## Ni3 O14 Sr9 (Pmmm), (100) surface plane
ML-DFT (r2SCAN) results
electron work function: 3.19 eV